# Approximate values from a learned model for materials that may not exist (not first-principles results)

Within ML-r2SCAN+U, Lu2Mo2O7 [I41/a] is found to have a hole mass (along c) of 3.5 m_e.